Estimates for ideal, clean interfaces

{"compound": "TaSi2 (0001)/TiNiSn (110)", "method": "surrogate r2SCAN+rVV10", "remark": "this method failed a lab check: work of separation", "work of separation [J/m²]": 3.44}
{"compound": "Fm-3m Co2MnSi(111) on P3121 AlAsO4(0001)", "method": "surrogate r2SCAN+rVV10", "remark": "this method failed a lab check: work of separation", "work of separation [J/m²]": 2.04}
{"compound": "TaO2 (110)/PbS (111)", "method": "surrogate r2SCAN+rVV10", "remark": "this method failed a lab check: work of separation", "work of separation [J/m²]": 0.6}
{"compound": "Ru (0001)/BaO (100)", "method": "surrogate r2SCAN+rVV10", "remark": "this method failed a lab check: work of separation", "work of separation [J/m²]": 0.88}